Approximate values from a learned model for possibly hypothetical materials (not simulated directly):

Formula, Symmetry, Method, Fermi-level density of states [per eV per atom]
Nb10Pt3In3, Fmm2, ML-DFT-r2SCAN, 0.78
Ta3NbIn, P21/m, ML-DFT-r2SCAN, 0.85
NbPdAl, I4mm, ML-DFT-r2SCAN, 0.388
BeAg2P, I4/mmm, ML-r2SCAN+rVV10, 0.260
Mn9Re6Ni8Ag3, C2/m, ML-DFT-r2SCAN, 0.560
Ti5Sn4, P63/mcm, ML-DFT-r2SCAN, 0.579
Ti2MoPd, Fm-3m, ML-r2SCAN+rVV10, 0.406
Sm2CrCoIr2Al2, P-4m2, ML-DFT-r2SCAN, 0.314